KPtIn2 [No. 35] by ML-r2SCAN → bulk modulus K 34 GPa
CuW2O7 [No. 15] by ML-r2SCAN+U+rVV10 → bulk modulus K 103 GPa
SnPr3Te4 [No. 221] by ML-r2SCAN+rVV10 → bulk modulus K 53 GPa
Sr2Ti2Nb4N9 [No. 12] by ML-r2SCAN → bulk modulus K 204 GPa
MgTaTi6O9 [No. 164] by ML-PBEsol → bulk modulus K 211 GPa
Sc17In4Te36Os6O9 [No. 2] by ML-r2SCAN → bulk modulus K 43 GPa
BaCa2MgSe4 [No. 63] by ML-r2SCAN+rVV10 → bulk modulus K 46 GPa
SrCaF4 [No. 123] by ML-r2SCAN → bulk modulus K 82 GPa